# Machine-learning estimates for materials that may not exist

Calculations on amorphous Si0.65Sc0.31Al0.04O1.4N0.29 with ML-DFT-r2SCAN (remark: a learned potential made the glass) yield a formation energy E_f of -2.79 eV/atom.
Calculations on Dy2MgHfO6 in P21/c with ML-DFT-r2SCAN yield an effective hole mass of 2.90 m_e.
Calculations on a film of niobium carbide (100) on Nb2AlC (0001) with ML-r2SCAN+rVV10 (remark: this method failed a lab check) yield an interfacial work of separation of 4.04 J/m2.
Calculations on antimonene monolayer supported on Nb2CS2 with ML-r2SCAN+rVV10 with HSE06 band edges (remark: this method failed a lab check) yield an n-type barrier height of 1.59 eV.
Calculations on the (20-1) surface of C24H28O11S2 in C2 with ML-DFT-r2SCAN yield an ionization potential (IP) of 5.73 eV.
With ML-DFT-r2SCAN, we obtain for the (1-10) surface of WSb2O6 in P-1 an ionization potential (IP) of 6.68 eV.
Calculations on La4Ti3O12 (0001) grown on beryllium sulfide (111)A, fit 4 with ML-r2SCAN+rVV10 with HSE06 band edges yield a valence band discontinuity ΔEv (positive if higher in La4Ti3O12) of -2.25 eV.
With ML-DFT-PBEsol, we obtain for the (100) surface of BaSrPt4 in F-43m a WF of 2.89 eV.
Calculations on Y6Zn2S3 in C2/m with ML-DFT-r2SCAN yield an intrinsic resistivity at 300 K of 88 micro-ohm cm.
Calculations on CaGa2RuO6 in P21 with ML-DFT-r2SCAN yield an ε(0) of 13.8.
Calculations on InAs0.875P0.125/In0.875Al0.125P on InP(001) with ML-HSE06 with spin–orbit coupling (remark: this method failed a lab check) yield a valence band discontinuity ΔEv (positive if higher in InAs0.875P0.125) of 0.56 eV.
Calculations on silica (001) (P41212) grown on Bi2In4S9 (001) with ML-r2SCAN+rVV10 with HSE06 band edges yield a valence band discontinuity ΔEv (positive if higher in SiO2) of -2.40 eV.
With ML-DFT-r2SCAN, we obtain for La2ScAlSi5O16 in P-1 a high-frequency dielectric constant ε∞ (r2SCAN) of 3.14.
Calculations on amorphous Zr47Ge35Sb18 (at.%) with ML-r2SCAN+rVV10 (remark: a learned potential made the glass) yield a material density of 6.55 g/cm³.
With ML-r2SCAN+rVV10 with HSE06 band edges, we obtain for LaMg (111) on top of cadmium bromide (0001) [4H polytype] (remark: this method failed a lab check) an n-type barrier height of 0.23 eV.
Calculations on MgTiN2 in Cm with ML-DFT-r2SCAN yield an isotopically pure average lattice thermal conductivity at 300 K (r2SCAN, BTE) of 18.0 W/m-K.